Learned estimates of DFT results (not calculations).

rhombohedral RbPt2Se3 (space group R-3m)
functional: ML-HSE06, on the structure from r²SCAN+rVV10
electronic contribution to the relative permittivity at the HSE06 level: 8

monoclinic CsHGe3O2 (space group P21/c)
functional: ML-HSE06
optical permittivity ε_opt: 4.9

LiYF4 (space group I41/a)
functional: ML-r2SCAN
optical permittivity ε_opt: 2.2

monoclinic CaNiN3 (space group C2/m)
functional: ML-HSE06
optical permittivity ε_opt: 6.0

orthorhombic Sr9Ag6Ge22As12P18 (space group Imm2)
functional: ML-r2SCAN
electronic contribution to the dielectric constant from r2SCAN: 13

rhombohedral NaH6TeO6Cl (space group R3)
functional: ML-HSE06
optical permittivity ε_opt: 2.6

H26C14BrNO16 (space group P-1)
functional: ML-HSE06
optical permittivity ε_opt: 2.6

monoclinic K2BeO2 (space group P21/c)
functional: ML-HSE06
optical permittivity ε_opt: 2.4

tetragonal BeHgCd2Se4 (space group I-42m)
functional: ML-r2SCAN
electronic contribution to the dielectric constant from r2SCAN: 7.3

monoclinic ScTlIn6Se2S9 (space group Cc)
functional: ML-r2SCAN
electronic contribution to the dielectric constant from r2SCAN: 6.2

orthorhombic iodine monochloride (ICl) (space group Cmcm)
functional: ML-HSE06
optical permittivity ε_opt: 5.1

rhombohedral Si2OS (space group R3m)
functional: ML-r²SCAN and r²SCAN+rVV10
optical permittivity ε_opt: 5.3

monoclinic Ce2O2(O2) (space group C2/m)
functional: ML-r2SCAN
optical permittivity ε_opt: 6.4

monoclinic AlPO3 (space group P21/m)
functional: ML-r²SCAN+U and HSE06
optical permittivity ε_opt: 2.9

orthorhombic Y2ZrO5 (space group Pnma)
functional: ML-r2SCAN
optical permittivity ε_opt: 4.5

cubic Li2Sr2(SO4)3 (space group I213)
functional: ML-HSE06
optical permittivity ε_opt: 2.3

CaAg2Te2 (space group Pnma)
functional: ML-HSE06
optical permittivity ε_opt: 9

rhombohedral BaCr2La2O7 (space group R32)
functional: ML-r2SCAN
optical permittivity ε_opt: 5.2

La4IBr7F4 (space group P63/mmc)
functional: ML-r2SCAN
optical permittivity ε_opt: 3.8

monoclinic iron tetraphosphide (FeP4) (space group P21/c)
functional: ML-HSE06
optical permittivity ε_opt: 13

trigonal Pd3P2O8 (space group P-3m1)
functional: ML-r²SCAN and r²SCAN+rVV10
optical permittivity ε_opt: 4.5

rhombohedral KAsS2 (space group R-3)
functional: ML-HSE06
optical permittivity ε_opt: 4.2

trigonal SrBiTaO6 (space group P-31c)
functional: ML-r2SCAN
optical permittivity ε_opt: 4.2

rhombohedral Ca8Zr7Te7RuO46 (space group R-3)
functional: ML-HSE06
optical permittivity ε_opt: 3.7

Sr2Nb2Bi2SO12 (space group C2/c)
functional: ML-HSEsol
optical permittivity ε_opt: 4.1

trigonal CaBe2Sb2 (space group P-3m1)
functional: ML-r²SCAN and r²SCAN+rVV10
optical permittivity ε_opt: 11

orthorhombic Ba2PCl (space group Cmcm)
functional: ML-r2SCAN
electronic contribution to the dielectric constant from r2SCAN: 5.3

alpha-magnesium arsenide
functional: ML-r2SCAN
optical permittivity ε_opt: 7.1

monoclinic ordered Mg2Si0.5Ge0.5Te4 (space group Cm)
functional: ML-r2SCAN
electronic contribution to the dielectric constant from r2SCAN: 7.3

rhombohedral Li4TaAs3O12 (space group R3)
functional: ML-HSE06
optical permittivity ε_opt: 3.1

ScGa15N16 (space group P-4)
functional: ML-r2SCAN
optical permittivity ε_opt: 5.6

Lu2ZnO4 (space group Pmc21)
functional: ML-r2SCAN
optical permittivity ε_opt: 4.0